Values estimated by a neural network for materials that may not exist:

Calculations on a neutral O monovacancy (VO) in MgCdO2 (space group I41/amd) with ML-r²SCAN yield a change of the net moment by a vacancy of -0.002 μB.